Surrogate-model predictions

{"formula": "Au(111) on C-ended Ti3AlC(001) (antiperovskite structure)", "xc": "surrogate r2SCAN+rVV10", "remark": "this method has passed no lab check, and failed one on pairs that react", "work of separation [J/m²]": 2.57}
{"formula": "C2/m CuAl(001) on R-3m Bi2Te2Se(0001)", "xc": "surrogate r2SCAN+rVV10", "remark": "this method failed a lab check: work of separation", "work of separation [J/m²]": 0.91}